Machine-learning estimates, not calculations

At the surrogate HSE06 level, a complex of Al on the Hf site and a Cu atom at an interstitial site in polar orthorhombic HfO2 shows a pair binding energy (Al_Hf(-1) + Cu_i(+2) → Al_Hf–Cu_i(+1)) of 1.4 eV. According to surrogate HSE06, F on the N sublattice next to substitutional Ti on the Ga site in hexagonal GaN has an energy gain upon F_N(0) + Ti_Ga(0) → F_N–Ti_Ga(0) of 0.62 eV. According to ML-estimated HSE06, a complex of an In_C substitution and an extra, interstitial O atom in 4H-SiC has a binding energy (positive if they attract) (Fermi level at the conduction band's bottom) of -0.46 eV.